HoAg2SbO4 (space group #13), at 300 K
functional: ML-r²SCAN+U
off-diagonal contribution to lattice thermal conductivity in percent: 7.9